Estimates, from a fitted model

# ML-estimated coefficient of thermal conductivity [W/(m K)]; ML-estimated tensile modulus [GPa]; ML-estimated bulk modulus [GPa]; ML-estimated formation enthalpy [eV/atom]
Cr₃RbSi₃Te₁₀ is 0.85, 34.6, 26.7, -0.40
Ti₅AlBi₃ is 3.53, 122, 93, -0.40
LiPrS₂ [P2₁/c] is 1.76, 81, 55, -2.07
CeErO₃ is 2.85, 174, 147, -3.91
Sc₂Ni₂Al₂Au is 16.1, 152, 127, -0.71
PS₅ is 2.48, 17.5, 10.2, -0.17
Cu₂La₂Ge₄O₁₃ is 2.62, 108, 91, -2.24
Ce₀.₃Y₀.₇ is 8.7, 44.2, 33.2, -0.05
ErCoS₃ is 2.41, 112, 86, -1.39
NaTa₅O₁₃ is 2.69, 148, 185, -3.04
TeCl3.3F0.7 is 0.60, 15.9, 11.8, -0.89
Eu2Co12Te7 is 1.74, 95, 80, -0.37
Ti₁.₀₀₇Se₀.₀₆S₁.₉₄ is 4.51, 68, 45.8, -1.43
Mg2TiS4 is 1.80, 82, 61, -1.55
KYSe2 is 3.20, 62, 39.5, -2.02
Zr₀.₇₅Ti₀.₂₅RuSb [F4̄3m] is 6.9, 154, 143, -0.69
GePbS₂ is 0.84, 44.0, 40.8, -0.47
TaI₅ is 0.69, 18.3, 11.2, -0.47
CuGeTe₂ [Fm3̄m] is 6.4, 50, 45.5, -0.12
Mg0.999Gd0.001MoO4 is 2.68, 93, 84, -2.43
NaSc0.92Pr0.08S2 is 3.31, 87, 55, -2.00
InBiTe₃ is 0.56, 38.4, 33.3, -0.27
In2Ag11S6I5 is 0.209, 29.3, 35.9, -0.33
KBa₂SiF₉ is 1.26, 52, 45.3, -3.87
AgSrF₃ is 1.19, 57, 63, -2.89
Sm0.4Fe0.6C0.97 is 7.3, 225, 169, -0.29
Ca2TiO4 is 3.25, 203, 139, -3.43
Hf5As3 is 3.84, 176, 137, -1.00
Sr(RbO)₂ is 1.62, 48.1, 40.0, -1.94
InPdSBr₂ is 1.10, 28.2, 21.7, -0.70
Y₂Te₂O₇ is 2.21, 106, 88, -2.48
Ca₀.₇₃Sr₀.₂₇SnO₃ is 2.87, 215, 166, -2.61